Compound, Method, Remark, n-SBH [eV]
6H-SiC (0001)/VPd2 interface, ML-r2SCAN with HSE06 band edges, this method failed a lab check, 1.3
Ru2Si on GaN(10-10), ML-r2SCAN with HSE06 band edges, this method failed a lab check, 1.1
Ta2AlC on InGaP2(001), ML-r2SCAN with HSE06 band edges, this method failed a lab check, 0.6
V2AlC on InGaAs2(001), ML-r2SCAN with HSE06 band edges, this method failed a lab check, -0.2
Si (001)/VB interface, ML-r2SCAN with HSE06 band edges, this method failed a lab check, 0.5
AlN (10-10)/VH2 interface, ML-r2SCAN with HSE06 band edges, this method failed a lab check, 2.4
Pt3Si on Ge(110), ML-r2SCAN with HSE06 band edges, this method failed a lab check, 0.6
AlN (000-1)/ReSi interface, ML-r2SCAN with HSE06 band edges, this method failed a lab check, 1.8